Compound & Method & Remark & Electron barrier [eV] \\
\hline
a-La$_{0.8}$Ga$_{0.2}$O$_{1.29}$N$_{0.14}$/GaN & ML-r2SCAN with hybrid band edges & a learned potential made the glass; this method failed a lab check & 1.4 \\
amorphous Dy0.9Hf0.1O1.55 on GaN & ML-r2SCAN with hybrid band edges & a learned potential made the glass; this method failed a lab check; 4f levels left out & 1.3 \\